Formula & Space group & Theory & Enthalpy of formation [eV per atom] \\
\hline
P$_{20}$H$_{12}$Cs$_{2}$Br$_{2}$ & P2$_{1}$/c, #14 & ML-r2SCAN+rVV10 & -0.26 \\
Cu3ZnCo4C12 & Im-3 & ML-r2SCAN+U & 0.26 \\
Al$_{6}$Be & R3, #146 & ML-r2SCAN & 0.10 \\
Y$_{5}$Er$_{2}$AsSe$_{6}$ & P4$_{2}$/ncm, #138 & ML-r2SCAN & -2.01 \\
Cs$_{2}$HgSe$_{2}$ & I4/mmm, #139 & ML-r2SCAN+rVV10 & -1.02 \\
CaYCuIn & F$\bar{4}$3m, #216 & ML-r2SCAN & -0.34 \\
Ca$_{2}$Ga$_{2}$GePd & Cm, #8 & ML-r2SCAN & -0.71 \\
Cs2Na2Ag3Mo3As6 & Immm & ML-r2SCAN+rVV10 & -0.32 \\
Be$_{5}$Si$_{2}$ & P1, #1 & ML-r2SCAN & 0.19 \\
YZr$_{16}$Bi$_{7}$O$_{32}$ & Fd$\bar{3}$m, #227 & ML-r2SCAN & -2.96 \\
Pd(NF$_{6}$)Br & P1, #1 & ML-r2SCAN+rVV10 & -1.08 \\
Na$_{2}$CdO$_{3}$ & Cmcm, #63 & ML-r2SCAN+U & -1.18 \\